{"formula": "technetium(III) fluoride (TcF3)", "sg": "P21/c", "xc": "ML-r2SCAN+U shifted to the HSE06 gap", "optical absorption edge at 1 μm⁻¹ (direct transitions only) [eV]": 2.03}
{"formula": "PbCs2Te3O12", "sg": "R-3m", "xc": "ML-r2SCAN shifted to the HSE06 gap", "optical absorption edge at 1 μm⁻¹ (direct transitions only) [eV]": 3.01}
{"formula": "Rb2PoBr6", "sg": "Fm-3m", "xc": "ML-r2SCAN+rVV10 shifted to the HSE06 gap", "optical absorption edge at 1 μm⁻¹ (direct transitions only) [eV]": 3.32}
{"formula": "Cs4NiV2Te8", "sg": "C2/m", "xc": "ML-r2SCAN+rVV10 shifted to the HSE06 gap", "optical absorption edge at 1 μm⁻¹ (direct transitions only) [eV]": 1.31}
{"formula": "LiNaRbBr3", "sg": "C2/m", "xc": "ML-r2SCAN+rVV10 shifted to the HSE06 gap", "optical absorption edge at 1 μm⁻¹ (direct transitions only) [eV]": 5.45}
{"formula": "Cs3Sn2As3Pd3S18", "sg": "P-1", "xc": "ML-r2SCAN+rVV10 shifted to the HSE06 gap", "optical absorption edge at 1 μm⁻¹ (direct transitions only) [eV]": 2.69}
{"formula": "LaSr2SbO6", "sg": "P21/c", "xc": "ML-r2SCAN shifted to the HSE06 gap", "optical absorption edge at 1 μm⁻¹ (direct transitions only) [eV]": 6.08}
{"formula": "Sr2CaNa3NSb2", "sg": "Amm2", "xc": "ML-r2SCAN shifted to the HSE06 gap + SOC", "optical absorption edge at 1 μm⁻¹ (direct transitions only) [eV]": 1.37}
{"formula": "Zn3V2O8", "sg": "P-1", "xc": "ML-r2SCAN shifted to the HSE06 gap", "optical absorption edge at 1 μm⁻¹ (direct transitions only) [eV]": 4.41}
{"formula": "Mn2SnSiO6", "sg": "Pbcn", "xc": "ML-r2SCAN+U shifted to the HSE06 gap", "optical absorption edge at 1 μm⁻¹ (direct transitions only) [eV]": 3.86}
{"formula": "AlBr3", "sg": "P21/c", "xc": "ML-r2SCAN+rVV10 shifted to the HSE06 gap", "optical absorption edge at 1 μm⁻¹ (direct transitions only) [eV]": 5.52}
{"formula": "RbGeAs2O7", "sg": "P21/c", "xc": "ML-r2SCAN+U shifted to the HSE06 gap", "optical absorption edge at 1 μm⁻¹ (direct transitions only) [eV]": 4.93}
{"formula": "C11H18F3PO3", "sg": "P21/m", "xc": "ML-r2SCAN+rVV10 shifted to the HSE06 gap", "optical absorption edge at 1 μm⁻¹ (direct transitions only) [eV]": 5.44}
{"formula": "Na4LaPu3Se8", "sg": "R-3m", "xc": "ML-r2SCAN shifted to the HSE06 gap", "optical absorption edge at 1 μm⁻¹ (direct transitions only) [eV]": 2.29}
{"formula": "Na2K3GeAs3", "sg": "Cmce", "xc": "ML-r2SCAN+rVV10 shifted to the HSE06 gap", "optical absorption edge at 1 μm⁻¹ (direct transitions only) [eV]": 1.51}
{"formula": "ErRb(SO4)2", "sg": "Pm", "xc": "ML-r2SCAN shifted to the HSE06 gap", "optical absorption edge at 1 μm⁻¹ (direct transitions only) [eV]": 8.12}
{"formula": "Ca2PbSbO6", "sg": "P1", "xc": "ML-r2SCAN shifted to the HSE06 gap", "optical absorption edge at 1 μm⁻¹ (direct transitions only) [eV]": 1.89}
{"formula": "CoZnCa3O6", "sg": "R-3c", "xc": "ML-r2SCAN+U shifted to the HSE06 gap", "optical absorption edge at 1 μm⁻¹ (direct transitions only) [eV]": 2.92}
{"formula": "Bi2TeSBr2", "sg": "P21", "xc": "ML-r2SCAN+rVV10 shifted to the HSE06 gap", "optical absorption edge at 1 μm⁻¹ (direct transitions only) [eV]": 2.21}
{"formula": "Al2CuCsTe4", "sg": "I-42m", "xc": "ML-r2SCAN+rVV10 shifted to the HSE06 gap", "optical absorption edge at 1 μm⁻¹ (direct transitions only) [eV]": 2.02}
{"formula": "CdHf3B4O12", "sg": "C2/m", "xc": "ML-r2SCAN+U shifted to the HSE06 gap", "optical absorption edge at 1 μm⁻¹ (direct transitions only) [eV]": 1.98}
{"formula": "Sc6Mg3K4Te12Se4", "sg": "Immm", "xc": "ML-r2SCAN+rVV10 shifted to the HSE06 gap", "optical absorption edge at 1 μm⁻¹ (direct transitions only) [eV]": 1.62}
{"formula": "Ti2IBr2F", "sg": "Pmn21", "xc": "ML-r2SCAN+U+rVV10 shifted to the HSE06 gap", "optical absorption edge at 1 μm⁻¹ (direct transitions only) [eV]": 2.97}
{"formula": "GaYSrGeO6", "sg": "R3", "xc": "ML-r2SCAN+rVV10 shifted to the HSE06 gap", "optical absorption edge at 1 μm⁻¹ (direct transitions only) [eV]": 5.34}
{"formula": "SnIn5BSe2S9", "sg": "Cc", "xc": "ML-r2SCAN+rVV10 shifted to the HSE06 gap", "optical absorption edge at 1 μm⁻¹ (direct transitions only) [eV]": 2.14}
{"formula": "Bi3Sn3Ca3Ba13As12", "sg": "I212121", "xc": "ML-r2SCAN shifted to the HSE06 gap + SOC", "optical absorption edge at 1 μm⁻¹ (direct transitions only) [eV]": 0.69}
{"formula": "Nd2MoO6", "sg": "P-1", "xc": "ML-r2SCAN shifted to the HSE06 gap", "optical absorption edge at 1 μm⁻¹ (direct transitions only) [eV]": 3.97}
{"formula": "ULa2NaO6", "sg": "P21/c", "xc": "ML-r2SCAN shifted to the HSE06 gap", "optical absorption edge at 1 μm⁻¹ (direct transitions only) [eV]": 5.05}
{"formula": "SiSn2Ti3P6O24", "sg": "P1", "xc": "ML-r2SCAN+U shifted to the HSE06 gap", "optical absorption edge at 1 μm⁻¹ (direct transitions only) [eV]": 3.60}
{"formula": "Ru2MgCa3Sr4O13", "sg": "Cm", "xc": "ML-r2SCAN shifted to the HSE06 gap", "optical absorption edge at 1 μm⁻¹ (direct transitions only) [eV]": 2.57}
{"formula": "Ra5Zr3F22", "sg": "P21212", "xc": "ML-r2SCAN shifted to the HSE06 gap", "optical absorption edge at 1 μm⁻¹ (direct transitions only) [eV]": 8.16}
{"formula": "ordered K1.5Rb1.5Al0.5Ga0.5P2", "sg": "Ibam", "xc": "ML-r2SCAN+rVV10 shifted to the HSE06 gap", "optical absorption edge at 1 μm⁻¹ (direct transitions only) [eV]": 2.04}